Calculated results with some random noise added

Substitutional magnesium on the hafnium site next to substitutional magnesium on the hafnium site (MgHf–MgHf) in monoclinic hafnium dioxide was studied in approximate HSE06 (remark: Mg_Hf–Mg_Hf(-4) may not be converged), where its pair binding energy (positive = bound) for EF at the CBM equals -0.85 eV.